Machine-learning estimates, not calculations

compound, space group, system, method, result
α-Al2O3, R-3c, tantalum replacing aluminum next to arsenic replacing oxygen, estimated HSE06, association energy for As_O′ + Ta_Al^× -> (As_O-Ta_Al)′ (energy cost of separating the pair) 0.99 eV
monoclinic ZrO2, -, hydrogen in an interstitial position next to copper in an interstitial position, surrogate HSE06, association energy for Cu_i^•• + H_i^• -> (Cu_i-H_i)^••• (energy cost of separating the pair) -0.23 eV
α-quartz SiO2, P3221, Fe on Si's site next to interstitial F, ML-predicted HSE06, association energy for Fe_Si^× + F_i^× -> (Fe_Si-F_i)^× (energy cost of separating the pair) 1.49 eV
monoclinic HfO2, P21/c, Mg on Hf's site next to Na on Hf's site, surrogate HSE06, association energy for neutral defects (energy cost of separating the pair) 1.16 eV
zinc-blende Si0.5Ge0.5, F-43m, "sodium in an interstitial position next to nitrogen in an interstitial position, ordered mixed crystal", surrogate HSE06, association energy for neutral defects (energy cost of separating the pair) 1.44 eV
cubic diamond (C), -, beryllium in an interstitial position next to substitutional arsenic, ML-HSE06, association energy for As_C^× + Be_i^× + e⁻ -> (As_C-Be_i)′ (energy cost of separating the pair) 1.04 eV
monoclinic Ga2O3, -, molybdenum replacing gallium next to magnesium replacing gallium, ML-predicted HSE06, association energy for Mg_Ga′ + Mo_Ga^•• -> (Mg_Ga-Mo_Ga)^• (energy cost of separating the pair) 0.87 eV
GaN, -, nitrogen vacancy next to indium replacing gallium, ML-estimated HSE06, association energy for EF at midgap (energy cost of separating the pair) 0.57 eV